None of the values below was calculated or measured; each is a machine-learned estimate of what the named method would yield. Some random noise has been added.

Checked the ML-predicted r2SCAN+rVV10 relaxed work of separation (cost per unit area of detaching the film, with the impurity on the more favourable face) for an overlayer of Cu(111) on rhombohedral MoB2-type MoB2(10-14) with 2.9 atoms of Cr per square nanometre at the buried interface (remark: this method has passed no lab check, and failed one on pairs that react) and got 3.1 J/m².
We report the ML-predicted r2SCAN segregation energy (dopant energy at the best interface site minus that inside the semiconductor) for substitutional P on the Si site at the plane of contact between NbAl3 (D022) and Si(111) (remark: an idealized interface) as -1.00 eV.
Based on ML-predicted HSE06, the binding energy for a pair of adjacent defects in CdTe comprising an interstitial Na atom and H occupying one Te site (remark: all defects neutral) is estimated at 0.83 eV.
For reference, the ML-predicted r2SCAN relaxed separation energy per unit area for the Ru(0001)/LaAlO3(10-10) (rhombohedral perovskite structure) interface with O at 0.12 monolayer coverage (remark: not checked against measurements) is 1.0 J/m².
The entry for the S interstitial at the Si(001) face beneath a layer of Rh (remark: an idealized interface) records the ML-predicted r2SCAN dopant segregation energy (best interface site relative to the semiconductor interior, negative if the interface is preferred) as -1.9 eV.
The segregation energy (dopant energy at the best interface site minus that inside the semiconductor) for the Au/Si(110) heterointerface hosting Al substituting for Si (remark: an idealized interface), according to ML-predicted r2SCAN, is -0.9 eV.
The entry for the vacancy-dopant cluster GaAlV in Si (Fd-3m) (remark: all defects neutral) records the ML-predicted HSE06 total vacancy-dopant binding energy as 3.1 eV.
According to ML-predicted r2SCAN, the interfacial dopant segregation energy for the Co_i defect at an interface site in the Nb/Si(110) stack (remark: an idealized interface) equals -3.23 eV.
Question: For one Hf atom in an interstitial position added to a vacancy decorated with one Sb on adjacent substitutional sites in germanium (remark: all defects neutral), what is the incremental interstitial binding energy in ML-predicted HSE06? Answer: about 3.37 eV.
Method: ML-predicted HSE06; property: binding energy (drop in energy from two distant neutral defects to one neutral pair); structure: interstitial Mo paired with an extra Fe atom between lattice sites at nearest-neighbour distance in bixbyite Sc2O3; value: -0.01 eV.
At the ML-predicted HSE06 level, the neutral-pair binding energy for the Sc interstitial next to the Al-on-Ga substitution in GaAs (F-43m) is 0.8 eV.
The ML-predicted HSE06 pair dissociation energy (energy needed to split the neutral pair into isolated neutral defects) for the Mn interstitial directly beside an interstitial Co atom in zinc-blende CdTe is about 2.5 eV.
The short answer is that the ML-predicted r2SCAN+rVV10 relaxed adhesion energy (work per area to split the interface, minimized over which surface keeps the impurity) for the CuAu(101)/Zr-ended ZrB2(0001) (aluminium diboride structure) interface with H at a coverage of 3/4 ML (remark: this method has passed no lab check, and failed one on pairs that react) is 1.8 J/m².
In the ML-predicted r2SCAN description of an interstitial H atom at the plane of contact between amorphous La2O3 and Si(001) (remark: an idealized interface; a learned potential made the glass), the segregation energy (dopant energy at the best interface site minus that inside the semiconductor) is -0.4 eV.
When substitutional Mg located at the Si(110)/Sb (arsenic type) boundary (remark: an idealized interface) is treated with ML-predicted r2SCAN, the bulk-to-interface transfer energy (dopant energy at the best interface site minus that in the semiconductor) is -1.5 eV.
In ML-predicted r2SCAN, the segregation energy associated with a single Au interstitial at the junction of VGe2 and Si(001) (remark: an idealized interface) is about -3.1 eV.
